GaBiAs2 (I-42d), neutral Bi monovacancy, in the bismuth-rich limit | ML-r²SCAN+rVV10 | formation energy 1.26 eV
SrSb2SnS6 (R3), for T = 300 K | ML-r²SCAN+rVV10 | isotopically pure κph 0.93 W/mK